Calculated results with some random noise added

monoclinic Ga2O3, Zn substituting for Ga and an empty Ga lattice site on neighbouring sites by approximate HSE06 (remark: Zn_Ga–v_Ga(+1) can rearrange into a lower defect; the host may rearrange around Zn_Ga–v_Ga(+1); Zn_Ga–v_Ga can rearrange into a lower defect) => transition level below conduction band (+1/0) 2.67 eV
hexagonal GaN, As on N's site next to Be on Ga's site by approximate HSE06 (remark: As_N–Be_Ga can rearrange into a lower defect) => depth of the +2/+1 level below the CBM 3.54 eV